Estimated by a model fitted to DFT

{"formula": "4H-SiC", "case": "N at a site normally held by C next to one Cl atom in place of a host Si atom", "xc": "surrogate HSE06", "binding energy when E_F lies at the conduction band's bottom [eV]": 2.52}